{"formula": "TiN(100)/ML ZrSe2 contact", "xc": "ML-r2SCAN+rVV10", "work of adhesion W_adh for rigid separation [J m⁻²]": 1.00}
{"formula": "Zn(0001)/ML MoSe2 contact", "xc": "ML-r2SCAN+rVV10", "work of adhesion W_adh for rigid separation [J m⁻²]": 0.46}
{"formula": "Sb(01-12)/ML Bi2Se3 contact", "xc": "ML-r2SCAN+rVV10", "work of adhesion W_adh for rigid separation [J m⁻²]": 0.34}
{"formula": "monolayer ZrS3 on Cu(110)", "xc": "ML-r2SCAN+rVV10", "work of adhesion W_adh for rigid separation [J m⁻²]": 1.98}
{"formula": "NbC(100)/ML MoSi2N4 contact", "xc": "ML-r2SCAN+rVV10", "work of adhesion W_adh for rigid separation [J m⁻²]": 0.46}
{"formula": "NbN(100)/ML GaTe contact", "xc": "ML-r2SCAN+rVV10", "work of adhesion W_adh for rigid separation [J m⁻²]": 0.86}
{"formula": "monolayer TiS3 on Ca2N", "xc": "ML-r2SCAN+rVV10", "work of adhesion W_adh for rigid separation [J m⁻²]": 2.91}
{"formula": "TaC(100)/ML PbI2 contact", "xc": "ML-r2SCAN+rVV10", "work of adhesion W_adh for rigid separation [J m⁻²]": 0.36}
{"formula": "NiSi2(111)/ML HfS2 contact", "xc": "ML-r2SCAN+rVV10", "work of adhesion W_adh for rigid separation [J m⁻²]": 0.51}
{"formula": "Ta(110)/ML BiOI contact", "xc": "ML-r2SCAN+rVV10", "work of adhesion W_adh for rigid separation [J m⁻²]": 0.82}
{"formula": "monolayer MoSSe (Se side down) on HfSiS", "xc": "ML-r2SCAN+rVV10", "work of adhesion W_adh for rigid separation [J m⁻²]": 0.30}
{"formula": "Sb(0001)/ML ZrS3 contact", "xc": "ML-r2SCAN+rVV10", "work of adhesion W_adh for rigid separation [J m⁻²]": 0.28}
{"formula": "monolayer α-In2Se3 (tetrahedral In down) on TiN(100)", "xc": "ML-r2SCAN+rVV10", "work of adhesion W_adh for rigid separation [J m⁻²]": 0.57}
{"formula": "Au(111)/ML GeS contact", "xc": "ML-r2SCAN+rVV10", "work of adhesion W_adh for rigid separation [J m⁻²]": 0.82}
{"formula": "Pd(111)/ML α-In2Se3 (octahedral In down) contact", "xc": "ML-r2SCAN+rVV10", "work of adhesion W_adh for rigid separation [J m⁻²]": 1.64}
{"formula": "Ti2CCl2/ML BiOBr contact", "xc": "ML-r2SCAN+rVV10", "work of adhesion W_adh for rigid separation [J m⁻²]": 0.23}
{"formula": "monolayer α-In2Se3 (tetrahedral In down) on Ag(111)", "xc": "ML-r2SCAN+rVV10", "work of adhesion W_adh for rigid separation [J m⁻²]": 0.55}
{"formula": "Ca2N/ML ZrSe2 contact", "xc": "ML-r2SCAN+rVV10", "work of adhesion W_adh for rigid separation [J m⁻²]": 1.97}
{"formula": "ZrTe2/ML phosphorene contact", "xc": "ML-r2SCAN+rVV10", "work of adhesion W_adh for rigid separation [J m⁻²]": 0.28}
{"formula": "monolayer PdSe2 on Al(110)", "xc": "ML-r2SCAN+rVV10", "work of adhesion W_adh for rigid separation [J m⁻²]": 1.99}
{"formula": "1T-TaS2/ML PtS2 contact", "xc": "ML-r2SCAN+rVV10", "work of adhesion W_adh for rigid separation [J m⁻²]": 0.28}
{"formula": "Sb(0001)/ML α-In2Se3 (octahedral In down) contact", "xc": "ML-r2SCAN+rVV10", "work of adhesion W_adh for rigid separation [J m⁻²]": 0.29}
{"formula": "RhTe2/ML ZrSe2 contact", "xc": "ML-r2SCAN+rVV10", "work of adhesion W_adh for rigid separation [J m⁻²]": 0.30}
{"formula": "monolayer arsenene on Ir(110)", "xc": "ML-r2SCAN+rVV10", "work of adhesion W_adh for rigid separation [J m⁻²]": 3.41}
{"formula": "As(0001)/ML GeS contact", "xc": "ML-r2SCAN+rVV10", "work of adhesion W_adh for rigid separation [J m⁻²]": 0.32}
{"formula": "monolayer ZrS3 on Ru(10-10)", "xc": "ML-r2SCAN+rVV10", "work of adhesion W_adh for rigid separation [J m⁻²]": 4.43}
{"formula": "TiN(100)/ML Sb2Te3 contact", "xc": "ML-r2SCAN+rVV10", "work of adhesion W_adh for rigid separation [J m⁻²]": 0.70}
{"formula": "NbN(100)/ML PtS2 contact", "xc": "ML-r2SCAN+rVV10", "work of adhesion W_adh for rigid separation [J m⁻²]": 1.98}
{"formula": "PdTe2/ML SnSe2 contact", "xc": "ML-r2SCAN+rVV10", "work of adhesion W_adh for rigid separation [J m⁻²]": 0.29}
{"formula": "monolayer α-In2Se3 (octahedral In down) on Ir(111)", "xc": "ML-r2SCAN+rVV10", "work of adhesion W_adh for rigid separation [J m⁻²]": 1.65}
{"formula": "CoSi2(110)/ML HfS2 contact", "xc": "ML-r2SCAN+rVV10", "work of adhesion W_adh for rigid separation [J m⁻²]": 0.53}
{"formula": "TaSe2/ML TiS3 contact", "xc": "ML-r2SCAN+rVV10", "work of adhesion W_adh for rigid separation [J m⁻²]": 0.29}